Surrogate-model predictions

monoclinic HfO2 (P21/c), interstitial N next to interstitial Fe
functional: estimated HSE06
remark: shallow levels aren't counted
location of ε(+3/+2) above the valence band edge: 1.83 eV

4H-SiC (P63mc), complex of Ni in place of one C atom and a Ti_Si substitution
functional: surrogate HSE06
neutral binding energy: 0.82 eV

alpha-Al2O3 (R-3c), complex of a Cl_O substitution and Lu replacing an Al atom
functional: estimated HSE06
pair binding energy for a Fermi level at mid-gap: 0.32 eV

silicon, extra Li atom between lattice sites directly beside a single Cl interstitial
functional: ML-predicted HSE06
remark: shallow levels aren't counted
transition level above valence band (+1/0): 0.82 eV

wurtzite AlN (P63mc), Sn substituting for Al paired with the Al vacancy
functional: ML-predicted HSE06
remark: shallow levels aren't counted
transition level above valence band (+1/0): 1.35 eV

monoclinic ZrO2, chlorine at an oxygen site paired with tungsten in place of one zirconium atom
functional: surrogate HSE06
binding energy (positive if they attract) (Cl_O(-1) + W_Zr(-1) + e⁻ → Cl_O–W_Zr(-3)): 1.05 eV

bulk hexagonal BN, C on the B sublattice as a nearest neighbour of Hf at a site normally held by B
functional: ML-estimated HSE06
binding energy (attraction positive) for C_B(0) + Hf_B(+1) → C_B–Hf_B(+1): 0.74 eV

cubic Sc2O3, Ge_Sc-Sb_Sc complex
functional: ML-estimated HSE06
remark: shallow levels aren't counted
+3/+1 level, VBM-referenced: 3.19 eV

Si2N2O (Cmc21), Sn on Si's site next to a vacancy of Si
functional: ML-estimated HSE06
binding energy for Sn_Si(0) + v_Si(-2) → Sn_Si–v_Si(-2): 1.02 eV

InGaZnO4 (P2/m), nearest-neighbor pair of a Fe interstitial and Ti at an In site, an ordered alloy
functional: surrogate HSE06
binding energy (positive if they attract) (Ti_In(+1) + Fe_i(0) → Ti_In–Fe_i(+1)): 0.15 eV

β-Ga2O3, extra, interstitial Cu atom beside a Ti atom occupying a Ga site
functional: surrogate HSE06
remark: shallow levels aren't counted
transition level for +2/+1 relative to the VBM: 3.1 eV

α-quartz SiO2, extra Li atom between lattice sites and a vacant O site on neighbouring sites
functional: ML-estimated HSE06
remark: shallow levels aren't counted
ε(+1/0) measured down from the conduction band edge: 1.87 eV

cubic diamond (C), nearest-neighbor pair of Se on the C site and P at a C site
functional: ML-predicted HSE06
remark: shallow levels aren't counted
thermodynamic -1/-2 level above the valence band: 5.3 eV

zincite (ZnO), As on O's site next to Lu on Zn's site
functional: ML-HSE06
E_B (neutral): 1.53 eV